Learned estimates of DFT results for materials that may not exist (not first-principles results).

- glassy Si–Mg–B–O–N (27.5 at.% Si, 11.6 at.% Mg, 3.9 at.% B, 26.2 at.% O and 30.8 at.% N): ML-r²SCAN+rVV10 (remark: a learned potential made the glass) mass density ρ_m 2.79 g/cm³
- ScSb/BeTe(110) Schottky junction: ML-r²SCAN with HSE06 band edges (remark: this method failed a lab check) barrier height Φ_Bn 1.47 eV
- (1 0 1̄) Tl₂Sb₄S₇ surface (C2/c): ML-r²SCAN+rVV10 ionisation energy 5.27 eV
- La₄W₂SnO₁₂ (R3̄m): ML-DD-RSH-CAM with spin-orbit coupling estimated E_gap 2.02 eV
- SnAs₂O₇ (Pa3̄): ML-r²SCAN r2SCAN electronic dielectric constant 2.88
- RbCr₃V₂Sn (I4/mmm): ML-r²SCAN formation energy from the elements 0.12 eV per atom
- CaSi on Ge(001): ML-r²SCAN with HSE06 band edges (remark: this method failed a lab check) barrier height Φ_Bn 0.43 eV
- CdS/In0.875Al0.125P on Hg0.0625Cd0.9375Se(110): ML-HSE06+SOC (remark: this method failed a lab check) ΔE_c (In₀.₈₇₅Al₀.₁₂₅P relative to CdS) 0.12 eV
- single-layer WSSe (S side down) in contact with RhTe₂: ML-r²SCAN+rVV10 with HSE06 band edges (remark: this method failed a lab check) barrier height Φ_Bn 0.88 eV
- Ta₃MnSb₂Mo₅Pd₆ (C2): ML-r²SCAN plasma energy 2.30 eV
- Pm-3m TmMg(110) on P3121 Te(10-10): ML-r²SCAN+rVV10 (remark: this method failed a lab check) work of interfacial separation 2.53 J/m^2
- glassy Si–Ta–O (17.4 at.% Si, 13.7 at.% Ta and 68.9 at.% O): an ML model of a learned potential ρ_mass 4.25 g/cm³